ML-r2SCAN+rVV10 gives GaPt₂Se₅F (space group No. 164) an effective mass of a hole (m*_h) of 0.93 m₀.